Predictions of a model fitted to DFT (not simulated directly)

Calculations on Sn2TaRh [Fm-3m, No. 225] with ML-r2SCAN yield a dip reflectance of 47.7 %. With ML-r2SCAN+rVV10, we obtain for Ca (111) on B-type pentoxide-type Nb2O5 (100) an equilibrium interfacial distance d0 of 1.04 Å. With ML-r2SCAN, we obtain for Fe2IrPt4Cu [P4mm, No. 99] a magnitude of the spin polarization at the Fermi level of 1.2 %. With ML-r2SCAN+rVV10, we obtain for potassium pentadecaphosphide [P-1, No. 2] an estimated volume deformation potential of the minimum direct band gap of 1.87 eV. Calculations on SrBi2O6 [P-31m, No. 162] with ML-r2SCAN yield a cv at 298 K of 0.297 kJ/(kg K). With ML-HSE06, we obtain for RbY2CuSe4 [Cmcm, No. 63] an estimated band gap with SOC of 1.67 eV. Calculations on MgRhPdSb [P4/nmm] with ML-r2SCAN yield an interband contribution to ε2 at 1.25 eV of 12.0. With ML-r2SCAN+U, we obtain for TaV2O6 [P1, No. 1] (temperature: 300 K) a lattice thermal conductivity along [001] of 8.7 W/mK. Calculations on Y5CO2P2 [R-3m] with ML-r2SCAN yield a Fermi velocity vF (rms) of 6.06 ×10⁵ m/s. With ML-r2SCAN, we obtain for the SrMg2Al2N4(010) surface [Cm, No. 8] an estimated band gap at the surface of 1.80 eV. Calculations on La2ScCo3Ge4 [P-4m2, No. 115] with ML-r2SCAN yield an interband ε2 averaged over 800–2500 nm of 28.2. With ML-r2SCAN, we obtain for Fe11Co [C2/m, No. 12] a colour parameter L* of 77.6. Calculations on KCaPS4 [P2_1/m, No. 11] with ML-r2SCAN+rVV10 yield a ΘD from the first moment of the phonon DOS of 444 K. Calculations on CrRh14Al [P-3m1] with ML-r2SCAN yield a minimum plasma energy ħω_p of 4.16 eV. Calculations on SnTa3O9 [Cc, No. 9] with ML-r2SCAN+U and HSE06 yield a maximum longitudinal piezoelectric strain constant of 8.6 pC/N. With ML-r2SCAN, we obtain for BCo6Ge [P-6m2, No. 187] a spin polarization at the Fermi level of -62 %. With ML-r2SCAN, we obtain for YScSnSe [R3m] a D(EF) of 0.333 per eV per atom. With ML-r2SCAN, we obtain for Mo2Ni2Ga [Cmmm, No. 65] a DOS at EF of 0.62 per eV per atom. Calculations on Cs2Co3YF12 [P-1, No. 2] with ML-r2SCAN+U yield a magnetization of 0.140 T. Calculations on La2Ag4MoSn3 [P-4m2, No. 115] with ML-r2SCAN yield an elastic stiffness C12 of 56 GPa. With ML-r2SCAN, we obtain for ScTa2Ru2 [Cmcm, No. 63] (remark: probably metallic, and in good metals electrons carry most of the heat) a minimum lattice thermal conductivity of 0.95 W/mK. With ML-r2SCAN, we obtain for Eu2SiO3Br2 [P-1] (at 300 K) a lattice component of thermal conductivity (κl) of 0.80 W/mK. With ML-r2SCAN+rVV10 and r2SCAN, we obtain for Sr4BiAsO [I4mm, No. 107] a (e31,f²/ε)_max of 0.41 GPa. Calculations on Nb2V3HgO13 [C2/c] with ML-r2SCAN yield a transverse sound velocity of 2.62 km/s. With ML-r2SCAN, we obtain for La2Co3Ni [R-3m, No. 166] a spin polarization at the Fermi level of -20 %. With ML-HSE06, we obtain for CoAsTe [Pbca, No. 61] an estimated minimum direct band gap with spin-orbit coupling of 0.94 eV. Calculations on BaY2SnSe6 [Ima2, No. 46] (temperature: 300 K) with ML-r2SCAN yield a τ_median of heat-conducting phonons of 5.4 ps. With ML-r2SCAN+rVV10, we obtain for Sr3Ag2As4 [C2/m, No. 12] a theoretical density of 5.73 g/cm³. Calculations on ScMg11Hg [C2/m, No. 12] with ML-r2SCAN yield a minimum plasma energy ħω_p of 3.96 eV. Calculations on BaSrGeO3 [P2_1/m, No. 11] with ML-r2SCAN yield a n_max − n_min of 0.161. Calculations on Zr3Ni2Ga4 [Pma2] with ML-r2SCAN yield an elastic stiffness C66 of 88.2 GPa. Calculations on Na2Mg2OS2 [I4/mmm] with ML-r2SCAN+SOC yield a valence-band spin-splitting strength αv of 0.0000 eV Å.